Properties predicted by machine learning for possibly hypothetical materials:

Mg(0001) on Hf-ended SrHfO3(010) (orthorhombic perovskite structure) was studied in ML-r2SCAN+rVV10 with HSE06 band edges, where its electron barrier equals 1.42 eV.
B2Ge2O7 deposited on Si was studied in ML-r2SCAN with hybrid band edges (remark: a learned potential made the glass; this method failed a lab check), where its electron barrier equals 1.97 eV.
a rhombohedral Ge4As2Te7(0001)/rhombohedral Al4C3(0001) junction was studied in ML-r2SCAN+rVV10 (remark: this method failed a lab check), where its work of separation equals 0.41 J/m².
S on Cs's site in Cs3Li3B2S6 (R-3) (in the growth that favours it most) was studied in ML-r2SCAN+rVV10 with HSE06 band edges (remark: further charges may be stable), where its formation energy with Fermi level in mid gap equals 0.97 eV.
Within ML-r²SCAN, C5H8N6O (Cmm2) (temp. 300 K) is found to have an isotopically pure lattice thermal conductivity of 3.19 W/(m K).
A neutral Ta monovacancy (VTa) in TaNaN2 (Pna21) (Ta-rich) was studied in ML-r2SCAN+rVV10, where its formation energy equals 9.88 eV.
Within ML-r²SCAN, a crystalline Mo3TaN4 electrode on Al2O3, with 2 O/nm² at the interface (remark: a learned potential made the glass; this method failed a lab check) is found to have an effective work function of 4.14 eV.
Ba10Zn3Ge6Mo3O34 (C2/c) was studied in ML-r²SCAN (remark: without LO-TO splitting), where its highest zone-center phonon frequency equals 878 cm⁻¹.